Estimated by a model fitted to DFT

Q: What does surrogate HSE06 hybrid DFT give for titanium on the aluminum site neighboring sodium at an interstitial site in aluminium nitride?
A: The binding energy (positive if they attract) (Ti_Al(-1) + Na_i(+1) → Ti_Al–Na_i(0)) is 1.14 eV.

Q: What does ML-predicted HSE06 hybrid DFT give for silver on the carbon site neighboring sulfur on the silicon site in 4H-carborundum?
A: The binding energy (positive if they attract) (Ag_C(-2) + S_Si(0) → Ag_C–S_Si(-2)) is 2.99 eV.

Q: What does surrogate HSE06 hybrid DFT give for arsenic on the oxygen site neighboring indium on the gallium site in β-gallia?
A: The binding energy (positive if they attract) (As_O(-1) + In_Ga(0) → As_O–In_Ga(-1)) is -0.04 eV.

Task: estimate the estimated HSE06 hybrid DFT result for barium on the zinc site neighboring nitrogen on the oxygen site in zinc monoxide.
Answer: binding energy (positive if they attract) (Ba_Zn(0) + N_O(+3) + h⁺ → Ba_Zn–N_O(+4)) 0.74 eV

Task: estimate the ML-estimated HSE06 hybrid DFT result for lutetium on the hafnium site neighboring magnesium on the hafnium site in monoclinic hafnium dioxide.
Answer: binding energy (positive if they attract) (Lu_Hf(+1) + Mg_Hf(+1) → Lu_Hf–Mg_Hf(+2)) 0.7 eV

Task: estimate the ML-predicted HSE06 hybrid DFT result for silicon on the gallium site neighboring tantalum on the gallium site in monoclinic indium gallium zinc oxide [P2/m] (ordered alloy).
Answer: binding energy (positive if they attract) (between neutral defects) -0.41 eV

Task: estimate the ML-predicted HSE06 hybrid DFT result for carbon on the silicon site neighboring palladium on the germanium site in zinc-blende SiGe (ordered alloy).
Answer: binding energy (positive if they attract) (C_Si(0) + Pd_Ge(+1) → C_Si–Pd_Ge(+1)) 0.37 eV

Q: What does surrogate HSE06 hybrid DFT give for aluminum on the lanthanum site neighboring molybdenum on the lanthanum site in A-type lanthanum(III) oxide?
A: The binding energy (positive if they attract) (Al_La(0) + Mo_La(-1) → Al_La–Mo_La(-1)) is 0.28 eV.